A fitted model's guesses for possibly hypothetical materials.

- Ga₂Sb₃Se₃Y₄ (P6₃/mmc): ML-r²SCAN+rVV10 reflectance at 550 nm 38.4 %
- AuIn₈Sc₂ (C2/m): ML-DFT (r2SCAN) reflectance at 550 nm 69.8 %
- Pt₂TiZn (I4/mmm): ML-DFT (r2SCAN) reflectance at 550 nm 53.9 %
- CuIr₄Pd₅ (P4/mmm): ML-DFT (r2SCAN) reflectance at 550 nm 75.2 %
- Cu₂FeSn (P4/mmm): ML-DFT (r2SCAN) reflectance at 550 nm 57.6 %
- Sr6Cu6Sb3Se7S2 (F-43m): ML-r²SCAN+rVV10 reflectance at 550 nm 27.0 %
- B₂Cu₉P₄Y₂ (P4̄m2): ML-DFT (r2SCAN) reflectance at 550 nm 47.4 %
- Ba₃Ca₃Pt₅Sn (P2₁2₁2₁): ML-DFT (r2SCAN) reflectance at 550 nm 41.6 %